ML-r²SCAN predicts that tetragonal Sn2AgRh5 [I41/amd] has an estimated band gap of 0.00 eV.
ML-r²SCAN gives orthorhombic AlW2B2 [Cmmm] an estimated band gap of 0.00 eV.
ML-r²SCAN+U gives monoclinic BaBCr2O8 [C2] an estimated band gap of 0.28 eV.
ML-r²SCAN+rVV10 predicts that triclinic GaAu5O3S [P1] has an estimated band gap of 0.03 eV.